Calculated results with some random noise added

| formula | space group | system | functional | binding energy for E_F pinned at the valence band's top [eV] |
|---|---|---|---|---|
| HfSiO4 | I41/amd | P at a site normally held by Si immediately neighbouring a single P atom replacing Si | approximate HSE06 | 0.13 |